# ML estimates for materials that may not exist

| compound | symmetry | functional | result |
|---|---|---|---|
| ordered NaTa0.5Nb0.5O2 | Pm | ML-r2SCAN shifted to the HSE06 gap | Δn(λ → ∞) 0.93 |
| ZnFeCo15SiB18 | I-42m | ML-r²SCAN | elastic modulus (E) 357 GPa |